ML estimates for known or invented materials (not simulated directly):

ML-r2SCAN+U predicts that F7 Mn1 Rb1 Zr1 in Pnnm, no. 58 (remark: without LO-TO splitting) has a highest Γ-point phonon frequency of 600 cm^-1. ML-r2SCAN predicts that Ca5Sm3Mg4Nb3O21 in P-1 (remark: without LO-TO splitting) has a highest Γ-point phonon frequency of 776 cm^-1. ML-r2SCAN predicts that Li3In3ZrSe8 in C2/c (remark: without LO-TO splitting) has a highest Γ-point phonon frequency of 284 cm^-1. ML-r2SCANh gives Rb3Sc(OH)6 in R-3c (remark: without LO-TO splitting) a highest Γ-point phonon frequency of 3775 cm^-1. ML-r2SCAN predicts that Ba3TiO5 in P4/ncc (remark: without LO-TO splitting) has a highest Γ-point phonon frequency of 799 cm^-1. ML-r2SCANh gives HgHf2O5 in P-1 (remark: without LO-TO splitting) a highest Γ-point phonon frequency of 803 cm^-1. ML-r2SCAN predicts that Al1 La3 O6 in Cmc2₁, no. 36 (remark: without LO-TO splitting) has a highest Γ-point phonon frequency of 724 cm^-1. ML-r2SCAN+U gives Cr1 Fe1 O6 Y2 in P2₁/c, no. 14 (remark: without LO-TO splitting) a highest Γ-point phonon frequency of 664 cm^-1.